According to ML-r2SCAN+rVV10, the (210) face of IrPtSi (space group Pnma) has a work function of 5.25 eV.